Estimates, from a fitted model

Columns: ML-estimated lattice constant a [ångströms]; ML-estimated α_L [10⁻⁶ K⁻¹]
NASICON-type Hf₂Na₄Si₃O₁₂ = 9.09, 9
AlIr₂Te [No. 225] = 5.897, 10
Pt2P [P-62m] = 5.676, 10
TiCsI₃ [No. 185] = 10.06, 31
In₆Sb₂Pt₂₁ [No. 225] = 4.752, 11
Tl₂TiCl₆ [No. 164] = 8.74, 30
TiZn0.7Ga2.3 [Pm-3m] = 4.470, 15
AgIn₀.₆Ga₀.₄Se₂ [No. 122] = 6.115, 5.9
GdRbTe₂ [No. 166] = 4.513, 18
GdBa2TaO6 [Fm-3m] = 7.44, 6.8
Ti₁.₀₅₆Fe₁.₇₉₉Ir₀.₀₄Mo₀.₁₀₅ [No. 194] = 4.991, 11
BeH8SeO8 [I-4c2] = 9.67, 31
Zn₅Ru [No. 140] = 8.03, 15
Ga₀.₀₃In₀.₉₇N [No. 186] = 3.702, 4.1
NbV3F8 [Fm-3m] = 6.33, 12
Fe₀.₆Mg₀.₃₂₃Zn₀.₀₅₇Mn₀.₀₂CO₃ [No. 167] = 5.069, 11
Mn₃Ir₀.₂₃Co₀.₇₇Si [No. 198] = 6.93, 13
Ca₃LiGe₂O₉ [No. 194] = 7.46, 11
ZrZn2Al [Fm-3m] = 4.540, 13
BaTi₀.₂₄Mn₀.₇₆O₃ [No. 166] = 5.527, 11
Li0.85Co0.006Mn0.069TaO3 [R3c] = 5.456, 10
Ir₃PrC [No. 221] = 4.195, 7.5
TaRu₃Ca [No. 221] = 4.609, 8
Mn₂.₄₈₄V₀.₂₇₆Fe₀.₂₁Pt₁.₀₃ [No. 221] = 4.509, 12
Lu₀.₈₁Tm₀.₁₉VO₄ [No. 141] = 7.13, 4.6
GaLiGeSe₄ [No. 82] = 5.819, 11
Zn₁₀Cu₃La₁₆ [No. 189] = 9.11, 15
HfSrGe₃O₉ [No. 188] = 7.39, 2.5
In₀.₉Co₀.₁Se [No. 129] = 7.88, 15
Gd₂Al₆Ge₄Pt [No. 166] = 4.180, 10
SiIr2Pb [Fm-3m] = 5.324, 10
HgNi₂TaS₅ [No. 140] = 7.66, 13